Machine-learning estimates, not calculations

With ML-predicted HSE, we obtain for the Cl_i-N_O complex in alpha-Al2O3 (space group R-3c, #167) an E_bind for N_O^1+ + Cl_i^1+ -> (N_O-Cl_i)^2+ (isolated defects minus complex) of 1.28 eV.
Calculations on the Na_i-v_C complex in 4H-SiC with ML-predicted HSE yield an E_bind for v_C^2+ + Na_i^1+ -> (v_C-Na_i)^3+ (isolated defects minus complex) of -0.33 eV.
With ML-HSE, we obtain for the Se_P-Mn_Ga complex in zinc-blende GaP an E_bind for E_F at midgap (isolated defects minus complex) of 0.72 eV.
Calculations on the W_In-Re_Ga complex in InGaZnO4 (space group P2/m, #10) (ordered alloy phase) with ML-predicted HSE yield an E_bind for Re_Ga^1+ + W_In^2+ -> (Re_Ga-W_In)^3+ (isolated defects minus complex) of -0.27 eV.
Calculations on the W_Hf-Ge_Zr complex in HfZrO4 (space group Pc, #7) (ordered alloy phase) with estimated HSE yield an E_bind for Ge_Zr^2- + W_Hf^4- -> (Ge_Zr-W_Hf)^6- (isolated defects minus complex) of -0.66 eV.
With ML-HSE, we obtain for the Ni_i-Mg_Zn complex in zincite (ZnO) an E_bind for neutral pair from neutral constituents (isolated defects minus complex) of 0.03 eV.
Calculations on the P_Si-Ge_Si complex in α-quartz SiO2 (space group P3221, #154) with ML-HSE yield an E_bind for Ge_Si^0 + P_Si^1- -> (Ge_Si-P_Si)^1- (isolated defects minus complex) of 1.11 eV.
With ML-predicted HSE, we obtain for the Fe_i-Ag_Ti complex in anatase (TiO2) an E_bind for E_F at midgap (isolated defects minus complex) of 1.25 eV.